Estimated by a model fitted to DFT

| formula | symmetry | system | method | stabilization energy of the pair in Te_S(0) + O_i(0) → Te_S–O_i(0) [eV] |
|---|---|---|---|---|
| molybdenite (MoS2) | P63/mmc | O_i interstitial beside Te in place of one S atom | ML-estimated HSE06 | -0.09 |